# Predictions of a model fitted to DFT for possibly hypothetical materials

* Fr₂Rb₅Ag₅Br₁₂ (P1̄, No. 2): ML-r2SCAN+rVV10 mean electron mass 0.4 electron masses
* SiN₂ (Pa3̄, No. 205), P_N: ML-hybrid DFT (HSE06) (remark: further charges may be stable) transition level above valence band (+1/0) 0.6 eV
* Ag₃PSe₃ (C2/c, No. 15): ML-DFT (r2SCAN) mean electron mass 0.5 electron masses
* BaGa₂Te₄ (I4̄, No. 82), (100) surface: ML-DFT (r2SCAN) surface energy 0.3 J/m²
* largely disordered TiCr/amorphous Al₂O₃ interface, with 7 interfacial O atoms per nm²: ML-DFT (r2SCAN) (remark: a learned potential made the glass) unrelaxed work of separation 2.7 J/m²
* CdBr₂·2H₂O (C222₁, No. 20): ML-r2SCAN+D4 estimated band gap 3.4 eV
* orthorhombic KNbO₃(010)/cubic ScPtSb(110) interface: ML-r2SCAN+rVV10 with HSE06 band edges valence offset (film less substrate) -3.8 eV
* silver-germanium-tellurium glass (41 at.% Ag, 35 at.% Ge and 24 at.% Te): ML-r2SCAN+rVV10 (remark: a learned potential made the glass) Young's modulus 44 GPa